Crystal  Space group  Case  Method  Surface energy γ [J/m2]
(001)-oriented TeO2 surface  #19  -  ML-r²SCAN+rVV10  0.46
(10-14)-oriented Au5Co4Sb surface  #166  -  ML-DFT (r2SCAN)  0.88
(210)-oriented Ca7B34N9 surface  #127  -  ML-DFT (r2SCAN)  1.98
(010)-oriented CdZn2Se3 surface  #9  -  ML-r²SCAN+rVV10  0.51
Al10GaCo7Si2  C2/m  (100) surface  ML-DFT (PBEsol)  1.64
Sr2Si  P-62m  (11-21) surface  ML-DFT (r2SCAN)  0.62
ZnTe  P213  (110) surface  ML-DFT (r2SCAN)  0.25
(102)-oriented In3Ga2Al5Sb8P2 surface  #1  -  ML-DFT (r2SCAN)  0.59